Estimated by a model fitted to DFT

The complex formed by a Na interstitial defect and a Co interstitial defect in zinc blende silicon carbide was studied in ML-HSE06 (remark: shallow levels aren't counted), where its E(2+/3+) - E_VBM equals 0.19 eV.